Estimates, from a fitted model

# ML-estimated average volume per atom [Å³]; ML-estimated fusion temperature [kelvins]; ML-estimated enthalpy of formation from the elements [eV per atom]; ML-estimated linear thermal expansion coefficient [10⁻⁶/K]
NiInS 17.0 1133 -0.47 14.4
GdRb3C3O9 15.4 1142 -2.2 21.8
Cs3Ta2LiSe12 31 972 -0.9 28.9
Cs2Cr2O7 [C2/c] 19.4 728 -2.0 28.9
Ir3Ag 14.6 1952 0.18 8.1
AuY2Cl7 27 743 -2.0 20.5
Y2As3O10 12.4 1574 -2.5 5.9
Pr6Sb2Ru 29 1474 -0.72 13.2
Er2H2N [P-3m1] 12.6 1840 -1.2 11.8
Li2Al2H8C4Cl2O13 10.9 648 -1.6 20.6
AgSmP4O12 13.3 1115 -2.5 10.2
EuCu2GeO4 13.5 1409 -1.9 10.0
BaTe3P 35 1079 -0.9 18.6
FeCuCs2C6N6 17.5 768 -0.08 15.0
CeZnIr2Pb2 21 1335 -0.43 11.4
K3In2Ag3F12 16.3 932 -2.4 22.7
VSnYO5 12.2 2021 -2.8 7.6
Cu5P2 12.9 1109 -0.11 17.8
Nd0.04Pr1.96Fe14B 13.9 1474 -0.05 11.3
HoS3 21 1445 -1.5 12.1
CaHg2SO6 14.2 1135 -1.6 13.4
CeK2Ge6O15 [C2/c] 14.4 1393 -2.2 6.8
Cu2Ga2Si4O13 11.2 1585 -2.5 5.2
Y2Te4SO14 14.5 1123 -2.0 14.9